Calculated results with some random noise added

With approximate HSE06, we obtain for Si on B's site next to a vacancy of N in h-BN in P63/mmc a binding energy Eb (Si_B^+1 + Vac_N^+1 ⇌ (Si_B–Vac_N)^+2, isolated defects minus complex) of 0.95 eV.
Calculations on a pair made of a Mo vacancy defect and a substitutional Ta impurity at the Mo site in 2H-MoS2 with approximate HSE06 (remark: Ta_Mo–v_Mo(-3) may not be converged) yield a (−3/−2) charge transition level below the CBM of 0.47 eV.
Calculations on a pair made of a substitutional Zn impurity at the Ga site and a substitutional O impurity at the P site in GaP with approximate HSE06 yield a binding energy Eb (p-type limit, EF = Ev, isolated defects minus complex) of 1 eV.
With approximate HSE06, we obtain for interstitial H next to interstitial O in β-Si3N4 in P63/m (remark: the host may rearrange around H_i–O_i(-1)) a (−3/−1) charge transition level above the VBM of 5.04 eV.
Calculations on a pair made of a P substitutional and an Au substitutional in Si with approximate HSE06 yield a (−1/0) charge transition level above the VBM of 0.76 eV.
With approximate HSE06, we obtain for an O vacancy defect in α-BeO (remark: some electrons of v_O(-4) may be the host's own; v_O(-4) has rearranged away from the named sites; v_O(-4) may not be converged; the host may rearrange around v_O(-4)) a (−4/−2) charge transition level below the CBM of 1.02 eV.
With approximate HSE06, we obtain for a pair made of a substitutional Mg impurity at the Ga site and a substitutional Cl impurity at the O site in beta-Ga2O3 a binding energy Eb (neutral defects, isolated defects minus complex) of 3.46 eV.
Calculations on a pair made of a lattice vacancy and an O substitutional in diamond (C) with approximate HSE06 yield a binding energy Eb (O_C^0 + Vac_C^0 ⇌ (O_C–Vac_C)^0, isolated defects minus complex) of 5.19 eV.
Calculations on a pair made of a substitutional Sn impurity at the Ga site and a substitutional C impurity at the N site in GaN with approximate HSE06 yield a binding energy Eb (n-type limit, EF = Ec, isolated defects minus complex) of 0.83 eV.
Calculations on Ti-vacancy-assisted migration of Ti-site Pt in rock-salt TiC in Fm-3m with approximate r2SCAN (remark: The search reached its limit of time before it had tried every likely hop, so a lower path is likelier than usual; In r2SCAN the search met a form with two or more host atoms on other elements' sites, 3.2 eV under the path's top; The C atoms round a vacancy of Ti can bond to each other in many ways, of which a search meets only some) yield a migration barrier for 3D percolation of 5.67 eV.
With approximate HSE06, we obtain for a pair made of a substitutional Ge impurity at the Si site and a substitutional C impurity at the O site in quartz (SiO2) in P3221 (remark: C_O–Ge_Si can rearrange into a lower defect) a binding energy Eb (C_O^-1 + Ge_Si^0 ⇌ (C_O–Ge_Si)^-1, isolated defects minus complex) of 1.03 eV.
Calculations on a pair made of a substitutional P impurity at the Si site and a substitutional N impurity at the O site in ZrSiO4 in I41/amd with approximate HSE06 (remark: N_O–P_Si(+6) may not be converged; N_O–P_Si(+5) may not be converged; the host may rearrange around N_O–P_Si(+5)) yield a (+5/+6) charge transition level above the VBM of 0.36 eV.
Calculations on a pair made of H at an interstitial site and a substitutional Ca impurity at the La site in rhombohedral AlLaO3 in R-3c with approximate HSE06 yield a binding energy Eb (Ca_La^0 + H_i^+1 ⇌ (Ca_La–H_i)^+1, isolated defects minus complex) of 0.52 eV.
Calculations on C on O's site next to Ti on Hf's site in monoclinic HfO2 in P21/c with approximate HSE06 yield a binding energy Eb (EF = Ev + Eg/2, isolated defects minus complex) of 1.34 eV.
With approximate HSE06, we obtain for a pair made of a substitutional O impurity at the N site and a substitutional B impurity at the Al site in AlN a binding energy Eb (B_Al^0 + O_N^0 ⇌ (B_Al–O_N)^0, isolated defects minus complex) of 1.27 eV.
Calculations on a pair made of a substitutional Ca impurity at the Al site and a substitutional C impurity at the O site in alpha-Al2O3 with approximate HSE06 yield a binding energy Eb (C_O^-1 + Ca_Al^-1 ⇌ (C_O–Ca_Al)^-2, isolated defects minus complex) of -1 eV.
Calculations on a pair made of a substitutional Sc impurity at the Hf site and a substitutional C impurity at the O site in ordered Hf0.5Zr0.5O2 in Pc (an ordered alloy) with approximate HSE06 (remark: the host may rearrange around C_O–Sc_Hf(+5); C_O–Sc_Hf(+5) may not be converged; the host may rearrange around C_O(+6); C_O(+6) may not be converged; the host may rearrange around Sc_Hf(+1)) yield a binding energy Eb (Fermi level at the host's own trapped hole's level, isolated defects minus complex) of 0.75 eV.
Calculations on a pair made of F at an interstitial site and a substitutional F impurity at the O site in monoclinic ZrO2 with approximate HSE06 (remark: F_O–F_i can rearrange into a lower defect; F_i can rearrange into a lower defect) yield a binding energy Eb (F_O^+1 + F_i^-1 ⇌ (F_O–F_i)^0, isolated defects minus complex) of 1.11 eV.
Calculations on P on Ge's site in alpha-quartz GeO2 in P3121 with approximate HSE06 (remark: the host may rearrange around P_Ge(-1)) yield a (−1/+1) charge transition level above the VBM of 5.12 eV.
With approximate HSE06, we obtain for a pair made of F at an interstitial site and a Si vacancy defect in 4H-SiC in P63mc (remark: v_Si–F_i can rearrange into a lower defect; v_Si can rearrange into a lower defect) a binding energy Eb (neutral defects, isolated defects minus complex) of 5.55 eV.
With approximate r2SCAN, we obtain for Ni migration by the vacancy mechanism in ZnO in P63mc (wurtzite, on Zn's site, paired with a vacancy of Zn, charge -2, unpaired electrons: 2) an E_mig within the (0 0 1) plane of 0.83 eV.
Calculations on a pair made of a substitutional Zr impurity at the In site and a substitutional N impurity at the O site in c-In2O3 with approximate HSE06 yield a (0/+2) charge transition level above the VBM of 1.72 eV.
With approximate HSE06, we obtain for Ta on W's site next to a vacancy of W in 2H-WSe2 in P63/mmc (remark: Ta_W–v_W(-3) may not be converged) a (−3/−2) charge transition level below the CBM of -0.18 eV.
Calculations on Ga_i diffusion in zircon-type HfSiO4 in I41/amd (q = +1) with approximate r2SCAN yield an Em along [0 0 1] of 0.39 eV.
Calculations on Pd_i diffusion in rhombohedral TaLiO3 in R3c (q = +2, unpaired electrons: 2) with approximate r2SCAN (remark: If the spin changes on the way, to 0 unpaired electrons, the barrier in r2SCAN could be as low as 1.75 eV; If the spin changes on the way, to 0 unpaired electrons, the barrier in HSE06 could be as low as 1.71 eV) yield a migration barrier for 3D percolation of 2.17 eV.
With approximate HSE06, we obtain for a pair made of a substitutional Ti impurity at the Mg site and a substitutional F impurity at the O site in MgO (remark: at or just beyond a band edge in HSE06) a (−1/0) charge transition level above the VBM of 6.68 eV.
Calculations on As_i diffusion in hexagonal La2O3 in P-3m1 (q = +3) with approximate HSE06 (remark: The lowest form's or the saddle's largest moves, in the smaller cell and then in HSE06, add up to over 0.8 Å, so HSE06's value is less sure) yield an E_mig within the (0 0 1) plane of 1.91 eV.
Calculations on interstitial vanadium diffusion in GaAs (q = +2, unpaired electrons: 3) with approximate r2SCAN yield a migration barrier for 3D percolation of 1.92 eV.